ML-r²SCAN predicts that hexagonal AlPd3Sr2 (P63/mmc) has an interband ε_2 averaged over 800–2500 nm of 35.0. ML-r²SCAN predicts that cubic InZnAuCu (F-43m) has an interband ε_2 averaged over 800–2500 nm of 19.2. ML-r²SCAN gives SrMgRhSn2 (P4/nmm) an interband ε_2 averaged over 800–2500 nm of 24.3. ML-r²SCAN gives monoclinic Al4La3Si2 (C2/m) an interband ε_2 averaged over 800–2500 nm of 22.0. ML-r²SCAN gives rhombohedral NiTi4Zr8Sb2C4S10 (R3m) an interband ε_2 averaged over 800–2500 nm of 23.5. ML-r²SCAN predicts that tetragonal Al2ZrTi (P4/mmm) has an interband ε_2 averaged over 800–2500 nm of 29.2. ML-r²SCAN gives monoclinic Zn2Cu5Ir5 (C2/m) an interband ε_2 averaged over 800–2500 nm of 62.4. ML-r²SCAN predicts that tetragonal Rh8Ir4In3V3 (I4/m) has an interband ε_2 averaged over 800–2500 nm of 68.7.